Q: What does ML-r²SCAN with HSE06 band edges give for a missing O atom in strontium metaantimonate [P-31m, trigonal] (at the chemical potential limit most favorable to the defect) (remark: further charges may be stable)?
A: The E_f(q = +1, EF = E_VBM) is -0.7 eV.

Q: What does ML-r²SCAN with HSE06 band edges give for a Ni atom occupying a Sc lattice site in scandium orthoniobate [P2/c, monoclinic] (at the chemical potential limit most favorable to the defect) (remark: further charges may be stable)?
A: The E_f(q = +1, EF = E_VBM) is -0.3 eV.

Task: estimate the ML-r²SCAN+rVV10 with HSE06 band edges result for a S antisite on the Ge site in ordered GeS0.5Se0.5 [I-42d, tetragonal] (at the chemical potential limit most favorable to the defect) (remark: further charges may be stable).
Answer: E_f(q = +1, EF = E_VBM) 2.2 eV

Task: estimate the ML-r²SCAN with HSE06 band edges result for a Na atom occupying a Ba lattice site in BaZn2P2O8 [P21/c, monoclinic] (at the chemical potential limit most favorable to the defect) (remark: further charges may be stable).
Answer: E_f(q = +1, EF = E_VBM) 1.7 eV

Task: estimate the ML-r²SCAN with HSE06 band edges result for a S atom occupying a N lattice site in Li6Ge3N4Cl3 [P1, triclinic] (at the chemical potential limit most favorable to the defect) (remark: further charges may be stable).
Answer: E_f(q = +1, EF = E_VBM) 0.1 eV

Task: estimate the ML-r²SCAN with HSE06 band edges result for P on Se's site in ZnBeSe2 [Pna21] (in the growth that favours it most) (remark: further charges may be stable).
Answer: E_f(q = +1, EF = E_VBM) 1.4 eV

Task: estimate the ML-r²SCAN+rVV10 with HSE06 band edges result for an Al atom occupying a Mg lattice site in Mg2BaSb2 [P-3m1, trigonal] (at the chemical potential limit most favorable to the defect) (remark: further charges may be stable).
Answer: E_f(q = +1, EF = E_VBM) -0.5 eV

Q: What does ML-r²SCAN with HSE06 band edges give for a F atom occupying an O lattice site in WLu2O6 [P212121, orthorhombic] (at the chemical potential limit most favorable to the defect) (remark: further charges may be stable)?
A: The E_f(q = +1, EF = E_VBM) is -3.0 eV.

Task: estimate the ML-r²SCAN with HSE06 band edges result for a F atom occupying a S lattice site in sodium monosulfide [Fm-3m, cubic] (at the chemical potential limit most favorable to the defect) (remark: further charges may be stable).
Answer: E_f(q = +1, EF = E_VBM) -1.6 eV

Task: estimate the ML-r²SCAN with HSE06 band edges result for a Ni interstitial in zirconium(IV) oxide [P41212, tetragonal] (at the chemical potential limit most favorable to the defect) (remark: further charges may be stable).
Answer: E_f(q = +1, EF = E_VBM) -0.2 eV

Task: estimate the ML-r²SCAN with HSE06 band edges result for interstitial O in Tl4Cs3FrO8 [R-3m, rhombohedral] (at the chemical potential limit most favorable to the defect) (remark: further charges may be stable).
Answer: E_f(q = +1, EF = E_VBM) 1.0 eV

Q: What does ML-r²SCAN with HSE06 band edges give for F on O's site in KMgP3O9 [P-6c2] (in the growth that favours it most) (remark: further charges may be stable)?
A: The E_f(q = +1, EF = E_VBM) is -2.1 eV.

Task: estimate the ML-r²SCAN+rVV10 with HSE06 band edges result for interstitial P in Ba2MgP2 [Cmc21] (in the growth that favours it most) (remark: further charges may be stable).
Answer: E_f(q = +1, EF = E_VBM) 1.0 eV

Q: What does ML-r²SCAN+rVV10 with HSE06 band edges give for Tb on Ga's site in Ga4Sb3As [P-43m] (in the growth that favours it most) (remark: further charges may be stable)?
A: The E_f(q = +1, EF = E_VBM) is 2.9 eV.

Q: What does ML-r²SCAN with HSE06 band edges give for Te vacancy in MgBeTe2 [I-42d] (in the growth that favours it most) (remark: further charges may be stable)?
A: The E_f(q = +1, EF = E_VBM) is 1.7 eV.

Q: What does ML-r²SCAN with HSE06 band edges give for Mn on V's site in SrBi6V4O20 [P-1] (in the growth that favours it most) (remark: further charges may be stable)?
A: The E_f(q = +1, EF = E_VBM) is -0.1 eV.

Q: What does ML-r²SCAN+rVV10 with HSE06 band edges give for Cl on Se's site in SrSe [Fm-3m] (in the growth that favours it most) (remark: further charges may be stable)?
A: The E_f(q = +1, EF = E_VBM) is -2.7 eV.

Task: estimate the ML-r²SCAN with HSE06 band edges result for Y on Cd's site in YCdAsO [P4/nmm] (in the growth that favours it most) (remark: further charges may be stable).
Answer: E_f(q = +1, EF = E_VBM) 1.1 eV

Task: estimate the ML-r²SCAN with HSE06 band edges result for a Zr atom occupying a La lattice site in Cu2BiLaO2Se2 [P4mm, tetragonal] (at the chemical potential limit most favorable to the defect) (remark: further charges may be stable).
Answer: E_f(q = +1, EF = E_VBM) 1.3 eV

Task: estimate the ML-r²SCAN with HSE06 band edges result for a S atom occupying an O lattice site in Mn3TiO6 [R-3, rhombohedral] (at the chemical potential limit most favorable to the defect) (remark: further charges may be stable).
Answer: E_f(q = +1, EF = E_VBM) 1.7 eV

Q: What does ML-r²SCAN+rVV10 with HSE06 band edges give for a H interstitial in TlLiS [R-3m, rhombohedral] (at the chemical potential limit most favorable to the defect) (remark: further charges may be stable)?
A: The E_f(q = +1, EF = E_VBM) is 0.8 eV.

Q: What does ML-r²SCAN+rVV10 with HSE06 band edges give for interstitial Se in TiZn2Se4 [I-4, tetragonal] (at the chemical potential limit most favorable to the defect) (remark: further charges may be stable)?
A: The E_f(q = +1, EF = E_VBM) is 1.0 eV.

Q: What does ML-r²SCAN+rVV10 with HSE06 band edges give for a missing Se atom in Ga5NaSe8 [P-42m, tetragonal] (at the chemical potential limit most favorable to the defect) (remark: further charges may be stable)?
A: The E_f(q = +1, EF = E_VBM) is 0.9 eV.

Task: estimate the ML-r²SCAN with HSE06 band edges result for a vanadium antisite on the La site in lanthanum orthovanadate [I41/amd, tetragonal] (at the chemical potential limit most favorable to the defect) (remark: further charges may be stable).
Answer: E_f(q = +1, EF = E_VBM) -0.1 eV